ThNiIrCd2 (space group P4/nmm, no. 129), (112)-oriented surface
functional: ML-r2SCAN meta-GGA
adsorption energy E_ads of H at the r2SCAN level: -0.67 eV

Fe4SbAs3 (space group P21/c, no. 14)
functional: ML-r2SCAN meta-GGA
intrinsic resistivity at 300 K: 67 μΩ-cm

Co5Pd4 (space group I4/mmm, no. 139), (001)-oriented surface
functional: ML-r2SCAN meta-GGA
adsorption energy E_ads of C at the r2SCAN level: 2.70 eV

amorphous Sn51In38W11 oxide
functional: ML-r²SCAN with HSE06's shift
remark: a learned potential made the glass; this method failed a lab check
estimated band gap energy by the Tauc method: 2.86 eV

SrBi2SnS6 (space group R3, no. 146), 300 K
functional: ML-r²SCAN+rVV10
phonon thermal conductivity of the isotopically pure crystal: 1.09 W/m-K

AlAs0.3125Sb0.6875/AlSb on InAs(001)
functional: ML-HSE06 + SOC
remark: this method failed a lab check
band offset CBM(second layer) − CBM(first layer): 0.18 eV

BaAgCuGeSe4 (space group I-4, no. 82), V_Ag
functional: ML-r²SCAN with HSE06 band edges
remark: further charges may be stable
(0/-1) charge transition level above the VBM: 0.05 eV

ZnIn2S4 (space group Fd-3m, no. 227), S_i
functional: ML-HSE06 hybrid DFT
remark: further charges may be stable
(+1/0) charge transition level above the VBM: 0.85 eV

LiMg2GaS4 (space group I-42m)
functional: ML-r2SCAN meta-GGA
r2SCAN high-frequency relative permittivity: 4.12

Ga2TaO3 (space group P21/c, no. 14)
functional: ML-r2SCAN meta-GGA
ΔEf: -2.04 eV atom⁻¹

Zn(10-10) contact to monolayer TiS3
functional: ML-r²SCAN+rVV10 with HSE06 band edges
remark: this method failed a lab check
n-type Schottky barrier: 0.21 eV

a-Si0.76Li0.18B0.06O1.7
functional: ML-r²SCAN+rVV10
remark: a learned potential made the glass
Young's modulus E: 63 GPa

Ca0.5Pb0.5Zr0.25Ti0.75O3/BaTiO3 on BiScO3(001)
functional: an ML model of a dielectric-dependent hybrid + SOC
remark: this method failed a lab check
band offset CBM(second layer) − CBM(first layer): -0.23 eV

hexagonal Nb2GaC(10-10)/hexagonal AlN(11-20) interface
functional: ML-r²SCAN+rVV10 with HSE06 band edges
remark: this method failed a lab check
n-type Schottky barrier: 2.62 eV

amorphous zirconium hafnium lanthanum oxynitride (Hf/(Zr+Hf+La) = 0.3, La/(Zr+Hf+La) = 0.22, N/(N+O) = 0.14)
functional: ML-r²SCAN+rVV10
remark: a learned potential made the glass
formation energy E_f: -3.42 eV atom⁻¹

ZnSiAs2 (space group C222), (311) surface
functional: ML-r2SCAN meta-GGA
specific surface energy: 0.80 J/m²

Sr3Ru4O16 (space group P-4), (110) surface
functional: ML-RPBE
energy of nitrogen adsorption with the revised Perdew–Burke–Ernzerhof (RPBE) functional: 1.68 eV

MgZn2Se3 (space group Cc, no. 9)
functional: ML-HSE06 hybrid DFT
estimated band gap: 2.79 eV

MgCdSeS (space group P21)
functional: ML-r2SCAN meta-GGA
estimated band gap: 2.35 eV

R-3m SnSb2Te4(0001) on Fm-3m KF(100), fit 2
functional: ML-r²SCAN+rVV10
remark: this method failed a lab check
interface separation energy: 0.18 J/m²

Ni(111) contact to monolayer PdS2
functional: ML-r²SCAN+rVV10
rigid work of separation: 2.01 J/m²

MgS (space group Fm-3m), (100) surface
functional: ML-r²SCAN+rVV10
specific surface energy: 0.63 J/m²

BaLaAg3Te4 (space group P1), at 300 K
functional: ML-r²SCAN+rVV10
phonon thermal conductivity of the isotopically pure crystal: 0.44 W/m-K

SrTa11Si24 (space group C2, no. 5)
functional: ML-DFT (PBEsol)
G: 135 GPa